Estimated by a model fitted to DFT

formula & system & method & remark & result \\
\hline
monoclinic HfO2 & Ag on the Hf sublattice immediately neighbouring an extra H atom between lattice sites & ML-estimated HSE06 & shallow levels aren't counted & 0/-1 level relative to the VBM 1.45 eV \\
4H-SiC & Fe occupying one C site next to the Cl_i defect & ML-predicted HSE06 & shallow levels aren't counted & ε(+1/0) above the valence band maximum 1.6 eV \\